MoPd4Ga [Pmmm]; ML-DFT (r2SCAN); solar absorptance of an opaque sample: 35 %
ZrZn2 [Imma]; ML-DFT (r2SCAN); solar absorptance of an opaque sample: 46 %
RhTiAs [I4/mmm]; ML-DFT (r2SCAN); solar absorptance of an opaque sample: 45 %
Y2Pd2Au [P4/mbm]; ML-DFT (r2SCAN); solar absorptance of an opaque sample: 41 %
Ag3GeSeS3 [Cm]; ML-DFT (r2SCAN); solar absorptance of an opaque sample: 75 %
LaPt4Ni2Al [R-3m]; ML-DFT (r2SCAN); solar absorptance of an opaque sample: 36 %
CuSn4 [P4/mmm]; ML-DFT (r2SCAN); solar absorptance of an opaque sample: 15 %
MoMnZn [Imm2]; ML-DFT (r2SCAN); solar absorptance of an opaque sample: 43 %
Si2AlAu [P4/mmm]; ML-DFT (r2SCAN); solar absorptance of an opaque sample: 41 %
Ti7Fe3Ni9Rh4 [P63/mmc]; ML-DFT (r2SCAN); solar absorptance of an opaque sample: 38 %
Y6C2OS3 [C2/m]; ML-DFT (r2SCAN); solar absorptance of an opaque sample: 59 %
Mg2InAs2 [P4/mbm]; ML-DFT (r2SCAN); solar absorptance of an opaque sample: 53 %